Source of all values: a machine-learned model estimating the named method's output, not calculations or measurements. Some random noise has been added.

In this work, the energy of segregation (dopant at the optimal interface site minus dopant in the semiconductor) for NiGa (CsCl type) on Si(100) with interstitial platinum at the interface (remark: an idealized interface) at the surrogate r²SCAN level is -2.7 eV.
The surrogate HSE value of the complex binding energy (positive = bound) for neutral defects for a tantalum substitutional next to an interstitial sulfur atom in diamond-cubic germanium is 2.0 eV.
For Pt-terminated PtCoO₂(0001) (delafossite structure) coated with Co(0001), with chlorine at an areal density of 10.4 nm^-2 at the boundary (remark: this method has passed no lab check, and failed one on pairs that react), surrogate r²SCAN+rVV10 gives the separation energy per unit area (after relaxation, impurity kept on the side that minimizes the energy) as 1.88 J m-2.
This section concerns the interface between La(111) and Ti-terminated TiB₂(0001) (aluminium diboride structure) containing hydrogen at 1.25 monolayer coverage (remark: this method has passed no lab check, and failed one on pairs that react), whose relaxed adhesion energy (work per area to split the interface, minimized over which surface keeps the impurity) in surrogate r²SCAN+rVV10 is about 1.83 J m-2.
What does surrogate HSE give for the complex binding energy (neutral defects, positive if bound) of a $\mathrm{Zn_{W}}$-$\mathrm{Nb_{i}}$ pair in tungstenite (tungsten disulphide) (P6$_{3}$/mmc)? 2.5 eV.
The surrogate r²SCAN result for the segregation energy (energy change on moving the dopant from inside the semiconductor to its most stable interface site) of an interface between Mo₃Ge (A15) and Si(110) containing the cobalt interstitial (remark: an idealized interface) is about -2.5 eV.
Based on surrogate HSE, the stepwise interstitial binding energy for one tungsten atom in an interstitial position attached to the vacancy-centred N2V cluster in diamond-cubic Ge (remark: all defects neutral) is estimated at 4.54 eV.
In surrogate HSE, the E_bind (neutral pair from neutral constituents, positive if bound) associated with a complex of a carbon substitutional on silicon and palladium in an interstitial position (C(Si)–Pd(i)) in zinc blende Si0.5Ge0.5 (alloy with ordered site occupancy) is 0.0 eV.
Property: Eb (positive means attraction) for neutral defects; system: the silicon-yttrium pair (Si(Al)–Y(Al)) in alpha-aluminum(III) oxide (R3̄c); surrogate HSE value: about 0.94 eV.
At the surrogate HSE level, the binding energy (positive if they attract) (between neutral defects) for Mg-site Mn adjacent to Mg-site Ag in MgO (magnesium oxide) is 4.8 eV.
Modelling Y on Si's site next to interstitial Zr in zinc-blende SiGe (F-43m, an ordered alloy) with surrogate HSE, one finds that the binding energy of the complex for neutral defects (isolated defects minus complex) is 2.36 eV.
The surrogate r²SCAN functional places the work of separation after relaxation for the interface between Au(001) and MoB₂(101̄4) (rhombohedral MoB₂ structure) containing carbon at an areal density of 14.3 nm^-2 (remark: not checked against measurements) at 0.13 J m-2.
For the interface between NiAl(110) and LaScO₃(100) (orthorhombic perovskite structure) containing nitrogen at a coverage of 1/3 ML (remark: this method failed a lab check: a work of adhesion's change between two substrates), the surrogate r²SCAN+rVV10 relaxed separation work (lower of the values for leaving the impurity on the film or on the substrate) is 2.3 J m-2.
The predicted relaxed adhesion energy (work per area to split the interface, minimized over which surface keeps the impurity) for the In(101)/TiSi-terminated Ti₅Si₃(0001) (Mn5Si3 structure) junction incorporating nitrogen at 8.4 atoms per nm² (remark: not checked against measurements), using surrogate r²SCAN, is 0.7 J m-2.
Within surrogate r²SCAN, the relaxed separation energy per unit area for the Ir(111)-on-HfO₂(111) (baddeleyite structure) interface carrying an amount of nitrogen equivalent to 0.60 ML (remark: not checked against measurements) comes to 0.4 J m-2.
